Estimated by a model fitted to DFT

| formula | symmetry | case | method | migration barrier [eV] |
|---|---|---|---|---|
| wurtzite ZnO | - | migration of the nitrogen interstitial, 3+ charge state | surrogate hybrid DFT (HSE06) | 1.46 |
| β-Ga2O3 | - | phosphorus–vacancy pair moving on the gallium sublattice, 3- charge state | ML-hybrid DFT (HSE06) | 3.17 |
| α-quartz GeO2 | - | migration of the tellurium interstitial, 2+ charge state | ML-predicted hybrid DFT (HSE06) | 0.96 |
| hexagonal BN | - | migration of the cadmium interstitial, neutral charge state | ML-hybrid DFT (HSE06) | 0.09 |
| bixbyite In2O3 | - | migration of the silicon interstitial, 2+ charge state | ML-DFT (r2SCAN) | 1.63 |
| corundum Al2O3 | - | barium–vacancy pair moving on the aluminum sublattice, 4- charge state | surrogate DFT (r2SCAN) | 2.77 |
| rutile SnO2 | - | migration of the bromine interstitial, 3+ charge state | surrogate DFT (r2SCAN) | 1.18 |
| rutile TiO2 | - | migration of the antimony interstitial, 1+ charge state | ML-estimated DFT (r2SCAN) | 1.18 |
| fluorite-type CoSi2 | - | zirconium–vacancy pair moving on the silicon sublattice | ML-DFT (r2SCAN) | 2.03 |
| ZnS | F-43m | Ge migration by the interstitial mechanism, zinc-blende, charge +2 | ML-predicted hybrid DFT (HSE06) | 0.94 |
| ZrSiO4 | I41/amd | S migration by the interstitial mechanism, zircon-type, charge +2 | ML-predicted DFT (r2SCAN) | 1.36 |
| GaP | F-43m | Na migration by the interstitial mechanism, zinc-blende, charge +1 | ML-estimated DFT (r2SCAN) | 1.06 |
| 4H-SiC | - | migration of the rhenium interstitial, 1+ charge state | ML-estimated hybrid DFT (HSE06) | 3.07 |
| Sc2O3 | Ia-3 | vanadium migration by the interstitial mechanism, bixbyite, charge 0 | ML-predicted DFT (r2SCAN) | 1.58 |
| bulk 2H-WSe2 | - | migration of the copper interstitial, 1+ charge state | ML-estimated DFT (r2SCAN) | 0.63 |
| rhombohedral LaAlO3 | - | migration of the cobalt interstitial, neutral charge state | ML-estimated DFT (r2SCAN) | 1.39 |
| zinc blende GaSb | - | migration of the platinum interstitial, neutral charge state | surrogate hybrid DFT (HSE06) | 0.48 |
| bulk 2H-WS2 | - | migration of the chromium interstitial, neutral charge state | surrogate hybrid DFT (HSE06) | 1.03 |
| fluorite-type CaF2 | - | migration of the indium interstitial, 3+ charge state | ML-DFT (r2SCAN) | 2.28 |
| α-quartz SiO2 | - | selenium–vacancy pair moving on the oxygen sublattice, 2+ charge state | ML-hybrid DFT (HSE06) | 3.95 |
| wurtzite BeO | - | strontium–vacancy pair moving on the beryllium sublattice, 2- charge state | ML-estimated DFT (r2SCAN) | 2.56 |
| zinc blende ZnTe | - | migration of the titanium interstitial, 4+ charge state | estimated hybrid DFT (HSE06) | 1.62 |
| Ag | Fm-3m | vanadium migration by the vacancy mechanism, fcc, on Ag's site, paired with a vacancy of Ag | estimated DFT (r2SCAN) | 0.6 |
| Y2O3 | Ia-3 | W migration by the interstitial mechanism, bixbyite, charge 0 | estimated DFT (r2SCAN) | 1.92 |